A fitted model's guesses for real and hypothetical materials (not simulated directly).

With ML-DFT (r2SCAN), we obtain for PbTa2O6 (R3, no. 146) an effective hole mass of 2.47 m_e. Calculations on TiNi3PdSe3O16 (P3m1, no. 156) with ML-r²SCAN+U yield an effective hole mass of 8.8 m_e. With ML-DFT (r2SCAN), we obtain for Li2CdSnSe4 (I-42m) an effective hole mass of 0.93 m_e. Calculations on CrHfVO6 (P4_2nm, no. 102) with ML-r²SCAN+U yield an effective hole mass of 3.8 m_e. Calculations on KAu3OS (P3m1) with ML-r²SCAN+rVV10 yield an effective hole mass of 0.64 m_e. With ML-DFT (r2SCAN), we obtain for C9H16B10N2 (P-1, no. 2) an effective hole mass of 12.4 m_e. With ML-r²SCAN+U, we obtain for Cs2AcPu3O12 (P4/mbm) an effective hole mass of 5.1 m_e. Calculations on Rb6CaI8 (R-3, no. 148) with ML-r²SCAN+rVV10 yield an effective hole mass of 7.1 m_e. Calculations on GdAg5Se4 (Immm, no. 71) with ML-DFT (r2SCAN) yield an effective hole mass of 0.43 m_e. With ML-r²SCAN+rVV10, we obtain for Sr4TmO(BO3)3 (Cm, no. 8) an effective hole mass of 3.6 m_e. With ML-DFT (r2SCAN), we obtain for Sr2CdO3 (Immm, no. 71) an effective hole mass of 1.19 m_e. Calculations on Al(GaH4)3 (Fm-3c, no. 226) with ML-DFT (r2SCAN) yield an effective hole mass of 1.14 m_e. Calculations on Pb2NiNpO8 (Cmmm, no. 65) with ML-r²SCAN+U yield an effective hole mass of 10.8 m_e. Calculations on K2MgNiF6 (P2_1/c, no. 14) with ML-r²SCAN+U yield an effective hole mass of 20.0 m_e. With ML-r²SCAN+U, we obtain for NiCl2·4H2O (P2_1/c, no. 14) an effective hole mass of 7.3 m_e. With ML-r²SCAN, averaged at 300 K, over all directions, we obtain for KTbSe2 (R-3m) a ⟨m_h*⟩ of 0.70 m_e.